Surrogate-model predictions

compound	method	remark	result
I4/mmm In(110) on F-43m LiAlGe(110)	ML-r2SCAN+rVV10	this method failed a lab check: work of separation	separation work 1.03 J m-2
CeO2(111) with a Cd(0001) overlayer	ML-r2SCAN+rVV10	this method failed a lab check: a work of adhesion's change between two substrates	ideal work of separation (W_sep) 0.79 J m-2